Task: estimate the ML-r2SCAN meta-GGA result for non-crystalline 71.5SiO₂-21.2La₂O₃-7.3TiO₂ (mol%) (remark: a learned potential made the glass).
Answer: energy of formation -3.24 eV/atom

Q: What does ML-r2SCAN meta-GGA give for the crystalline HfAlC₂–amorphous alumina interface (remark: a learned potential made the glass)?
A: The W_sep (unrelaxed) is 2.94 J m⁻².

Task: estimate the ML-HSE06 hybrid DFT result for TiZrSrBaO₆ [F4̄3m, #216].
Answer: predicted energy gap 3.84 eV

Q: What does ML-r2SCAN+rVV10 give for B31.5Si9.9O41.6N17 glass (remark: a learned potential made the glass)?
A: The mass density ρ_m is 2.05 g/cc.

Task: estimate the ML-r2SCAN+rVV10 result for Rb₄OBr₂(101) surface [I4/mmm, #139] (from the bulk band edges).
Answer: VBM depth below vacuum 2.27 eV

Q: What does ML-r2SCAN meta-GGA give for Bi₂Mg₆PN [Fm3̄m, #225]?
A: The ΔE_f is -0.57 eV/atom.

Task: estimate the ML-r2SCAN on a learned potential's paths result for Cl migration by the vacancy mechanism in In3Si2S8Cl [C2/c] (charge: -1, path: the easiest).
Answer: E_mig 1.47 eV

Task: estimate the ML-r2SCAN meta-GGA result for lanthanum molybdenum manganese nitride (La₂MoMnN₃) [Cm, #8].
Answer: ΔE_f -1.08 eV/atom

Task: estimate the ML-r2SCAN+rVV10 result for amorphous Ge52Hf26In22 oxide (remark: a learned potential made the glass).
Answer: formation energy E_f -2.26 eV/atom

Task: estimate the ML-r2SCAN with HSE06 band edges result for CuAl/3C-SiC (110) (remark: this method failed a lab check).
Answer: n-type barrier height 0.73 eV

Task: estimate the ML-r2SCAN+rVV10 result for intermetallic KAu₄Ga₄(211) surface [P4₂/nmc, #137].
Answer: work function 3.86 eV

Task: estimate the ML-r2SCAN+rVV10 with HSE06 band edges result for single-layer h-BN contacted by ruthenium (0001) (remark: this method failed a lab check).
Answer: n-type barrier height 2.88 eV

Q: What does ML-r2SCAN with hybrid band edges, after melting in r2SCAN give for a germanium channel with an amorphous Nb₀.₈Ti₀.₂O₂.₀₆N₀.₂₃ dielectric (remark: this method failed a lab check)?
A: The ΔE_c (barrier for electrons) is 0.92 eV.

Task: estimate the ML-r2SCAN+rVV10 result for Sn₃Ni₈Ga₇InZr [Cm, #8].
Answer: bulk modulus B 131 GPa

Q: What does ML-r2SCAN meta-GGA give for Nb₄C₂P [Cmcm, #63]?
A: The G-modulus is 121 GPa.

Task: estimate the ML-r2SCAN meta-GGA result for magnesium manganese titanium sulfide (MgMnTiS₄) [Imma, #74].
Answer: bulk modulus B 75 GPa